Zn$_{2}$Sn$_{2}$P$_{3}$N [C2], (001) slab by ML-DFT (r2SCAN) -> ionisation energy 5.0 eV
crystalline HfRe on amorphous HfO2 with 7 O/nm² between them by ML-DFT (r2SCAN) (remark: a learned potential made the glass) -> unrelaxed work of separation 4.0 J/m2
P4/nmm BaHI(001) on P4/nmm WO3(001) by ML-r2SCAN+rVV10 with HSE06 band edges -> barrier height for holes going from BaHI to WO$_{3}$ 2.0 eV
PbHf$_{x}$Ti$_{1-x}$O$_{3}$ (x = 0.5)/SrHfO$_{3}$ heterojunction on LaAlO$_{3}$(001) by an ML model of a dielectric-dependent hybrid + SOC (remark: this method failed a lab check) -> barrier height for holes going from PbHf$_{0.5}$Ti$_{0.5}$O$_{3}$ to SrHfO$_{3}$ 1.5 eV
a-Mg$_{0.5}$Si$_{0.5}$O$_{x}$N$_{y}$ (N/(N+O) = 0.06) by ML-r2SCAN+rVV10 (remark: a learned potential made the glass) -> mass density (ρ) 2.8 g/cm^3
Ca$_{4}$Te$_{2}$SeS [P2/m] by ML-r2SCAN+rVV10 -> K$_{0}$ 49 GPa
Li3Mn4O8 [C2/m] by ML-r2SCAN+U -> m$_{h}$* 3 mₑ
Y$_{6}$Tl$_{2}$N [Fm$\bar{3}$m] by ML-DFT (r2SCAN) -> formation enthalpy -0.7 eV atom⁻¹
CaAs$_{2}$Pt$_{2}$Au [C2/m], (11$\bar{1}$) slab by ML-DFT (r2SCAN) -> work function Φ 4.4 eV
largely disordered AlZn on top of amorphous Al$_{2}$O$_{3}$ by ML-DFT (r2SCAN) (remark: a learned potential made the glass) -> unrelaxed work of separation 1.7 J/m2
BaIn$_{2}$Se$_{4}$ [Fddd], Sn replacing In by ML-DD-RSH-CAM (remark: further charges may be stable) -> transition level ε(+1/0) measured from the VBM 2.4 eV
AgMoO3 [F-43m], neutral O vacancy, O-rich by ML-DFT (r2SCAN) -> defect formation energy 4.2 eV
Fm-3m GeTe(110) on P21/c La2SiO5(100) by ML-r2SCAN+rVV10 (remark: this method failed a lab check) -> work of separation (WoS) 0.7 J/m2
amorphous W43Si38La19 oxide by ML-r2SCAN+rVV10 (remark: a learned potential made the glass) -> mass density (ρ) 4.7 g/cm^3
ZnTe(100) (F$\bar{4}$3m)/Ge(100) (Fd$\bar{3}$m) heterojunction, coincidence cell 2 by ML-r2SCAN+rVV10 with HSE06 band edges -> barrier height for holes going from ZnTe to Ge -0.8 eV
Li$_{6}$CuNa$_{2}$ [R$\bar{3}$m], (10$\bar{1}$7) slab by ML-DFT (r2SCAN) -> work function Φ 2.9 eV